Neural-network predictions for materials that may not exist (not simulated directly):

KAgCrCl6 (#5) / ML-r2SCAN+U+rVV10 shifted to the HSE06 gap / direct-transition absorption coefficient α(589 nm) 2.4 per μm
Na3Si6Sn2Te6Ir3 (#62) / ML-r2SCAN+rVV10 shifted to the HSE06 gap / direct-transition absorption coefficient α(589 nm) 13.0 per μm
K2SeBr4 (#139) / ML-r2SCAN+rVV10 shifted to the HSE06 gap / direct-transition absorption coefficient α(589 nm) 0.0 per μm
KNaZn3O4 (Cm) / ML-r2SCAN shifted to the HSE06 gap / direct-transition absorption coefficient α(589 nm) 0.0 per μm
CsVF6 (#12) / ML-r2SCAN shifted to the HSE06 gap / direct-transition absorption coefficient α(589 nm) 0.0 per μm
Cs2Y2TiSe6 (#12) / ML-r2SCAN+rVV10 shifted to the HSE06 gap / direct-transition absorption coefficient α(589 nm) 3.1 per μm
K2PtTeS (#44) / ML-r2SCAN+rVV10 shifted to the HSE06 gap / direct-transition absorption coefficient α(589 nm) 0.0 per μm
C13H14N2O3 (#62) / ML-r2SCAN+rVV10 shifted to the HSE06 gap / direct-transition absorption coefficient α(589 nm) 0.0 per μm
ordered Na1.2Li0.8PHO4 (#2) / ML-r2SCAN shifted to the HSE06 gap / direct-transition absorption coefficient α(589 nm) 0.0 per μm
Tb2O2Se (#164) / ML-r2SCAN shifted to the HSE06 gap / direct-transition absorption coefficient α(589 nm) 0.0 per μm
RbGd2TlCl10 (#15) / ML-r2SCAN+rVV10 shifted to the HSE06 gap / direct-transition absorption coefficient α(589 nm) 0.0 per μm
SrSeP4O12 (#15) / ML-r2SCAN+U shifted to the HSE06 gap / direct-transition absorption coefficient α(589 nm) 0.0 per μm
O6H10 (#2) / ML-r2SCAN+rVV10 shifted to the HSE06 gap / direct-transition absorption coefficient α(589 nm) 0.0 per μm
CsScGeS3 (#11) / ML-r2SCAN+rVV10 shifted to the HSE06 gap / direct-transition absorption coefficient α(589 nm) 3.8 per μm
Na2HI (#129) / ML-r2SCAN shifted to the HSE06 gap with spin–orbit coupling / direct-transition absorption coefficient α(589 nm) 0.0 per μm
Na2Sb2PaSe6 (#12) / ML-r2SCAN+rVV10 shifted to the HSE06 gap / direct-transition absorption coefficient α(589 nm) 0.5 per μm
CsSrBrCl2 (P4/mmm) / ML-r2SCAN+rVV10 shifted to the HSE06 gap / direct-transition absorption coefficient α(589 nm) 0.0 per μm
TlSrBr2Cl (#63) / ML-r2SCAN shifted to the HSE06 gap with spin–orbit coupling / direct-transition absorption coefficient α(589 nm) 0.0 per μm
C10H12IN5O3 (P21) / ML-r2SCAN+rVV10 shifted to the HSE06 gap / direct-transition absorption coefficient α(589 nm) 0.0 per μm
CuAsP (P21/c) / ML-r2SCAN shifted to the HSE06 gap / direct-transition absorption coefficient α(589 nm) 17.0 per μm
Ra9H10VO9Tb (#2) / ML-r2SCAN+rVV10 shifted to the HSE06 gap / direct-transition absorption coefficient α(589 nm) 0.0 per μm
Ag3TcF7 (#8) / ML-r2SCAN shifted to the HSE06 gap / direct-transition absorption coefficient α(589 nm) 0.0 per μm
SrCuIrSe6 (#5) / ML-r2SCAN shifted to the HSE06 gap / direct-transition absorption coefficient α(589 nm) 24.4 per μm
CaTa2F12 (#2) / ML-r2SCAN+rVV10 shifted to the HSE06 gap / direct-transition absorption coefficient α(589 nm) 0.0 per μm
Mg2GeSe3 (#71) / ML-r2SCAN+rVV10 shifted to the HSE06 gap / direct-transition absorption coefficient α(589 nm) 11.5 per μm
MnTe4H10C10I10Br2 (P2/c) / ML-r2SCAN+rVV10 shifted to the HSE06 gap / direct-transition absorption coefficient α(589 nm) 1.9 per μm
C16H11I2NOS (#2) / ML-r2SCAN+rVV10 shifted to the HSE06 gap / direct-transition absorption coefficient α(589 nm) 0.0 per μm
Cu2Mn3O8 (Pmn21) / ML-r2SCAN+U shifted to the HSE06 gap / direct-transition absorption coefficient α(589 nm) 0.0 per μm
full-Heusler Ba2AuSb / ML-r2SCAN+rVV10 shifted to the HSE06 gap / direct-transition absorption coefficient α(589 nm) 38.5 per μm
Sr2BiAlS5 (#36) / ML-r2SCAN+rVV10 shifted to the HSE06 gap / direct-transition absorption coefficient α(589 nm) 0.0 per μm
C12H8O2I4 (#62) / ML-r2SCAN+rVV10 shifted to the HSE06 gap / direct-transition absorption coefficient α(589 nm) 0.0 per μm
YScSn4Bi2Se10 (Pmmm) / ML-r2SCAN shifted to the HSE06 gap with spin–orbit coupling / direct-transition absorption coefficient α(589 nm) 42.9 per μm